A fitted model's guesses for materials that may not exist:

With ML-r2SCAN+U, we obtain for CaGa4O8 [P-1] a phonon free energy at 100 K of 70 meV atom⁻¹. With ML-DFT (r2SCAN), we obtain for Ti2WBi [P4/mmm] a reflectance at the dip minimum of 51 %.